Estimated by a model fitted to DFT

{"compound": "monoclinic gallium sesquioxide", "system": "Mg_Ga-Nb_Ga associate", "method": "estimated HSE06", "binding energy (neutral defects, positive if bound) [eV]": 3.33}
{"compound": "C (carbon)", "space_group": "Fd3̄m", "system": "Ag_C-Be_C associate", "method": "ML-HSE06", "remark": "shallow levels aren't counted", "(0/−) level relative to the valence band maximum [eV]": 2.59}
{"compound": "Si (elemental silicon)", "system": "Pt_Si-Crᵢ associate", "method": "ML-HSE06", "remark": "shallow levels aren't counted", "(+/0) level relative to the valence band maximum [eV]": 0.36}
{"compound": "ordered Hf₀.₅Zr₀.₅O₂", "space_group": "Pc", "system": "Mg_Hf-Na_Zr associate, ordered alloy phase", "method": "ML-predicted HSE06", "binding energy (Mg_Hf²⁻ + Na_Zr³⁻ ⇌ (Mg_Hf-Na_Zr)⁵⁻, positive if bound) [eV]": -0.79}
{"compound": "ZnO (zinc monoxide)", "system": "In_Zn-Fᵢ associate", "method": "ML-predicted HSE06", "binding energy (Fermi level in the middle of the gap, positive if bound) [eV]": 0.72}
{"compound": "monoclinic HfO2", "space_group": "P21/c", "system": "Al on Hf's site next to As on Hf's site", "method": "estimated HSE06", "remark": "shallow levels aren't counted", "(2−/4−) level relative to the valence band maximum [eV]": 4.98}
{"compound": "HfSiO₄ (hafnium(IV) silicate)", "space_group": "I4₁/amd", "system": "Zn_Si-Zr_Si associate", "method": "surrogate HSE06", "binding energy (neutral defects, positive if bound) [eV]": 0.36}
{"compound": "zincblende boron monoarsenide", "system": "migration of the La_B–v_B pair, q=+1", "method": "ML-predicted HSE06", "migration barrier [eV]": 4.31}
{"compound": "wurtzite beryllium monoxide", "system": "Ru diffusing interstitially, q=+4", "method": "ML-r2SCAN", "migration barrier [eV]": 2.99}
{"compound": "InGaZnO₄ (indium gallium zinc oxide)", "space_group": "P2/m", "system": "Be_In-Zn_Ga associate, ordered alloy phase", "method": "ML-predicted HSE06", "remark": "shallow levels aren't counted", "(−/2−) level relative to the valence band maximum [eV]": 1.25}
{"compound": "InP (indium monophosphide)", "system": "P_In-Cᵢ associate", "method": "surrogate HSE06", "binding energy (P_In²⁺ + Cᵢ⁰ ⇌ (P_In-Cᵢ)²⁺, positive if bound) [eV]": 1.44}
{"compound": "cubic yttrium sesquioxide", "space_group": "Ia3̄", "system": "Fe_Y-v_Y associate", "method": "ML-estimated HSE06", "remark": "shallow levels aren't counted", "(0/2−) level's depth below the conduction band minimum [eV]": 3.78}
{"compound": "corundum (aluminum(III) oxide)", "system": "Sc_Al-Ti_Al associate", "method": "estimated HSE06", "binding energy (Sc_Al⁰ + Ti_Al⁺ ⇌ (Sc_Al-Ti_Al)⁺, positive if bound) [eV]": 0.13}
{"compound": "CdTe (cadmium(II) telluride)", "system": "migration of the Hf_Cd–v_Cd pair, q=0", "method": "estimated r2SCAN", "migration barrier [eV]": 1.32}
{"compound": "quartz (silicon(IV) oxide)", "space_group": "P3₂21", "system": "Y_Si-Hᵢ associate", "method": "ML-predicted HSE06", "binding energy (Y_Si⁻ + Hᵢ⁺ ⇌ (Y_Si-Hᵢ)⁰, positive if bound) [eV]": 2.27}
{"compound": "ZnTe (zinc telluride)", "system": "migration of the La_Zn–v_Zn pair, q=-1", "method": "ML-r2SCAN", "migration barrier [eV]": 1.64}